* TcMo3Sc17O36 (P1), (10-2) surface plane: ML-r²SCAN specific surface energy 1.15 J m⁻²
* RuSb on InAlAs2(001): ML-r²SCAN with HSE06 band edges (remark: this method failed a lab check) n-type Schottky barrier height 0.64 eV
* Y8Si2SnGe2C (P1): ML-GGA-PBEsol room-temperature resistivity 149 micro-ohm cm
* cubic MgO2, (100) surface plane, from the bulk band edges: ML-HSE06 ionization potential (IP) 7.08 eV